ML-r2SCAN gives monoclinic Al1 Au5 Th2 (No. 8) a Drude plasma energy ħΩ_p of 3.3 eV.
ML-r2SCAN+rVV10 with HSE06 band edges gives Na2Te(111) with an Ag2F(01-11) overlayer (remark: this method failed a lab check) a φ_Bn of 1.3 eV.
ML-HSE06 + SOC predicts that the interface of In0.1875Ga0.8125As0.5625P0.4375 with Zn0.5Cd0.5S0.9375Se0.0625 on a (001) GaAs substrate (remark: this method failed a lab check) has a hole barrier from In0.1875Ga0.8125As0.5625P0.4375 into Zn0.5Cd0.5S0.9375Se0.0625 of 1.2 eV.
ML-r2SCAN predicts that monoclinic Fr3 Ge1 O3 (No. 6) has a predicted E_gap of 2.0 eV.